P4/nmm SnO(001)/Immm K2PtS2(001) stack; ML-r²SCAN+rVV10 (remark: this method failed a lab check); work of separation 0.28 J/m²
R-3m GaGeTe(0001) on C2/m As2Te3(100); ML-r²SCAN+rVV10 (remark: this method failed a lab check); work of separation 0.23 J/m²
Pm-3m Ti3AlN(110)/P6_3/mmc MoS2(0001) stack; ML-r²SCAN+rVV10 (remark: this method failed a lab check); work of separation 2.35 J/m²
Pmn21 TaIrTe4(001) on P63/mmc MoS2(0001); ML-r²SCAN+rVV10 (remark: this method failed a lab check); work of separation 0.28 J/m²
Pnma SrRuO3(100)/Fm-3m Cu(111) stack, fit 4; ML-r²SCAN+rVV10 (remark: this method failed a lab check); work of separation 1.87 J/m²
P-3m1 Ta2C(10-10)/P6_3/mmc Ti(0001) stack; ML-r²SCAN+rVV10 (remark: this method failed a lab check); work of separation 5.36 J/m²
P6/mmm YCo5(0001)/Pm-3m TbMg(111) stack; ML-r²SCAN+rVV10 (remark: this method failed a lab check); work of separation 3.79 J/m²
Pm-3m FeCo(110)/Fd-3m MgRh2O4(111) stack; ML-r²SCAN+rVV10 (remark: this method failed a lab check); work of separation 2.61 J/m²
I4/mmm TiH2(112)/Fm-3m NdN(100) stack; ML-r²SCAN+rVV10 (remark: this method failed a lab check); work of separation 1.74 J/m²
P6_3/mmc AlTi4N3(0001)/Pmmn Ag3Sn(100) stack, fit 3; ML-r²SCAN+rVV10 (remark: this method failed a lab check); work of separation 3.46 J/m²
I-42d CuInSe2(101)/Im-3m W(110) stack; ML-r²SCAN+rVV10 (remark: this method failed a lab check); work of separation 2.57 J/m²
Pm-3m NbRh3(100)/Fd-3m C(100) stack; ML-r²SCAN+rVV10 (remark: this method failed a lab check); work of separation 5.61 J/m²
C2/m ZnV2O6(001) on I4/mcm Fe2B(101); ML-r²SCAN+rVV10 (remark: this method failed a lab check); work of separation 1.78 J/m²
F-43m BN(110)/Pm-3m LaAlO3(100) stack; ML-r²SCAN+rVV10 (remark: this method failed a lab check); work of separation 1.76 J/m²
Fm-3m Au(111)/Pm-3n Mo3Si(111) stack; ML-r²SCAN+rVV10 (remark: this method failed a lab check); work of separation 3.53 J/m²
Pnnm RuP2(010)/F-43m BeSe(100) stack, fit 2; ML-r²SCAN+rVV10 (remark: this method failed a lab check); work of separation 0.95 J/m²
Fm-3m SrCl2(111)/R-3m NaLuS2(0001) stack; ML-r²SCAN+rVV10 (remark: this method failed a lab check); work of separation 0.29 J/m²
Fm-3m Al(111)/P6/mmm MgB2(10-11) stack, fit 2; ML-r²SCAN+rVV10 (remark: this method failed a lab check); work of separation 2.02 J/m²
P6_3/mcm Mn5Ge3(10-10)/P-62m Yb3Si5(10-10) stack; ML-r²SCAN+rVV10 (remark: this method failed a lab check); work of separation 2.35 J/m²
Cmcm ScSi(001) on P-3m1 La2O3(0001); ML-r²SCAN+rVV10 (remark: this method failed a lab check); work of separation 1.30 J/m²
Pm-3m SrZrO3(110) on P-4m2 Ga2AsP(112) [zincblende (110)]; ML-r²SCAN+rVV10 (remark: this method failed a lab check); work of separation 1.42 J/m²
Pm-3n V3Ge(100)/P4_2/mbc SeO2(100) stack; ML-r²SCAN+rVV10 (remark: this method failed a lab check); work of separation 4.86 J/m²
F-43m BAs(111)B/P-3m1 Pr2O2Se(0001) stack; ML-r²SCAN+rVV10 (remark: this method failed a lab check); work of separation 1.43 J/m²
Im-3m Mo(100)/Pna2_1 ZnSiN2(100) stack; ML-r²SCAN+rVV10 (remark: this method failed a lab check); work of separation 3.11 J/m²
Fm-3m Co2MnSi(110)/C2/c LuNbO4(22-1) stack; ML-r²SCAN+rVV10 (remark: this method failed a lab check); work of separation 1.33 J/m²
Fm-3m Cu(111)/Immm Na2PtO2(001) stack; ML-r²SCAN+rVV10 (remark: this method failed a lab check); work of separation 0.72 J/m²
P2_1/c XeF4(100)/F-43m BN(110) stack; ML-r²SCAN+rVV10 (remark: this method failed a lab check); work of separation 1.94 J/m²
Pna2_1 MgSiN2(010)/P2_12_12_1 ZnO2H2(001) stack; ML-r²SCAN+rVV10 (remark: this method failed a lab check); work of separation 2.57 J/m²
P-3m1 CaMg2N2(0001)/Pnma Ca2Sn(100) stack; ML-r²SCAN+rVV10 (remark: this method failed a lab check); work of separation 0.92 J/m²
C2/m Ga4GeO8(001)/I4/mcm Ta2B(211) stack; ML-r²SCAN+rVV10 (remark: this method failed a lab check); work of separation 3.12 J/m²
Cmcm ZrSi2(010)/I4/mcm KGaSe2(100) stack, fit 3; ML-r²SCAN+rVV10 (remark: this method failed a lab check); work of separation 1.21 J/m²
Fm-3m Pd(100)/I4/mmm Sr4P2O(001) stack, fit 2; ML-r²SCAN+rVV10 (remark: this method failed a lab check); work of separation 2.01 J/m²